Properties predicted by machine learning for possibly hypothetical materials.

- amorphous Ge0.27As0.16S0.57: ML-r2SCAN+D3 (remark: a learned potential made the glass) estimated gap without tail states 2.05 eV
- amorphous SiMgOxNy (Si:Mg = 69:31, O:N = 76:24): ML-hybrid DFT (HSE06) (remark: a learned potential made the glass) estimated gap with tail states 4.48 eV